Properties predicted by machine learning for real and hypothetical materials (not first-principles results):

ML-DD-RSH-CAM predicts that C at the N position in Mg2InSbN4 (Pmn21) (remark: further charges may be stable) has an acceptor level (0/1-) above E_v of 2.23 eV.
ML-r²SCAN with HSE06 band edges predicts that Si at the Al position in Mg3Al3VGe2O14 (P321) (remark: further charges may be stable) has an acceptor level (0/1-) above E_v of 4.29 eV.
ML-r²SCAN+rVV10 with HSE06 band edges predicts that N on S's site in KAu31S16 (R-3m) (remark: further charges may be stable) has an acceptor level (0/1-) above E_v of 0.85 eV.
ML-HSE06 hybrid DFT predicts that Li at the Be position in BeSnAs2 (I-42d) (remark: further charges may be stable) has an acceptor level (0/1-) above E_v of 0.03 eV.